Values estimated by a neural network (not simulated directly):

With ML-HSE, we obtain for LaAl3Te6 [P6_422, No. 181] a predicted band gap of 2.2 eV.

Calculations on a dilute Al impurity in hafnium (Hf) [P6_3/mmc, No. 194] with ML-r²SCAN yield a heat of solution from its element of -0.6 eV.